calcium metaphosphate(101̄2) in P6₃/mcm
functional: ML-r2SCAN
ionization potential (IP): 7.49 eV

Fe₈Al₂Sn(511̄) in C2/m
functional: ML-r2SCAN
WF: 4.63 eV

Zn3GaN3 in R3m, (11-20) surface
functional: ML-r2SCAN+rVV10
surface energy: 1.55 J/m2

ZrAgTePbClO₅ in P3
functional: ML-r2SCAN
mh: 2.28 mₑ

BaZnAsC₂F₇ in P1̄
functional: ML-r2SCAN
me*: 2.75 mₑ

Co on InAs(001)
functional: ML-r2SCAN
specific interfacial energy: 1.71 J/m2

RbLuZnS₃ in Cmcm
functional: ML-r2SCAN and r2SCAN+rVV10
εs: 10.1

Ta3VZn4Sb2N6 in R-3m, N migration by the interstitial mechanism, path: the easiest
functional: ML-r2SCAN on a learned potential's paths
E_mig: 1.11 eV

a-S-Se-As (9 at.% Se and 2 at.% As, balance S)
functional: ML-r2SCAN with HSE06's shift
remark: a learned potential made the glass; this method failed a lab check
estimated Tauc optical gap: 2.35 eV

barium gallate in Cmc2₁, Baᵢ
functional: an ML model of the study of a defect (r2SCAN, against HSE06's band edges, with one trapped carrier's self-interaction removed)
remark: further charges may be stable
ΔEf of the defect at midgap under optimal growth conditions for its formation: 0.47 eV

MgClF in P4/nmm, O on F's site
functional: ML-HSE06
remark: further charges may be stable
transition level ε(+/0) measured from the VBM: 1.27 eV

Ce₇Ni₇P₄Pt₃ in Cmcm
functional: ML-r2SCAN
plasma frequency ωp: 1.39 eV

RbAcTiS4 in Pban, Rb on Ti's site
functional: ML-r2SCAN+rVV10 with HSE06 band edges
remark: further charges may be stable
transition level ε(0/-) measured from the VBM: 1.24 eV

Na4Hg3OF11 in P1, (01-1) surface
functional: ML-r2SCAN+U
surface energy: 0.27 J/m2

VAg₂ in Immm, interchange of one Ag atom and one V atom, charge: 0
functional: ML-r2SCAN
energy cost of swapping two nearby atoms: 0.59 eV

RuAs₃O₇(110) in C222₁
functional: ML-r2SCAN
WF: 5.30 eV